Machine-learning estimates, not calculations

| compound | method | remark | result |
|---|---|---|---|
| WO2(100) (tugarinovite structure) covered by Pt(001) | surrogate r2SCAN+rVV10 | this method has passed no lab check, and failed one on pairs that react | reversible work per unit area to separate the interface into two free surfaces 2.26 J/m² |
| Cr3Si(110) (Pm-3n)/KLaS2(10-14) (R-3m) interface | surrogate r2SCAN+rVV10 | this method failed a lab check: work of separation | work per unit area to separate the interface into two free surfaces 1.68 J/m² |
| YPt2(100) (Fd-3m)/ScB12(100) (Fm-3m) interface | surrogate r2SCAN+rVV10 | - | work per unit area to separate the interface into two free surfaces 3.89 J/m² |
| TeO3(01-12) (R-3c)/SrCu2O2(100) (I41/amd) interface | surrogate r2SCAN+rVV10 | - | work per unit area to separate the interface into two free surfaces 2.16 J/m² |